Estimates, from a fitted model

# ML-estimated high-frequency dielectric constant; ML-estimated bandgap [eV]; ML-estimated shear modulus [GPa]
LuErO<sub>3</sub> (Pnma, No. 62): 3.91, 6.08, 82
CdAs<sub>2</sub>O<sub>4</sub>: 3.86, 3.69, 19.5
Nb<sub>3</sub>NaS<sub>8</sub>: 10.0, 1.24, 24.1
K9Eu7V6Sb2O25: 3.93, 1.50, 33.9
Mn<sub>3</sub>Fe<sub>12</sub>CdBa<sub>2</sub>Se<sub>18</sub>: 8.7, 0.68, 20.0
K3InP2: 5.8, 1.35, 11.3
In<sub>3</sub>Sc<sub>3</sub>CF<sub>19</sub>: 2.05, 6.80, 19.7
Sm<sub>2</sub>Te<sub>2</sub>PbSe<sub>3</sub>: 12.4, 0.54, 24.1